Calculated results with some random noise added

Task: estimate the approximate HSE06 hybrid DFT result for N on O's site next to N on O's site in HfO2 [Pca21].
Answer: binding energy (positive if they attract) (N_O(+1) + N_O(+1) → N_O–N_O(+2)) 2.77 eV